Machine-learning estimates, not calculations

formula & case & functional & remark & result \\
\hline
α-quartz SiO2 & Zn on the Si sublattice adjacent to Sc at a site normally held by Si & estimated HSE06 & shallow levels aren't counted & transition level above valence band (0/-1) 1.91 eV \\
SiGe, ordered as zinc blende (the real alloy is random) & single Ge vacancy immediately neighbouring Cu on the Ge sublattice & ML-predicted HSE06 & shallow levels aren't counted & location of ε(-2/-3) above the valence band edge 1.03 eV \\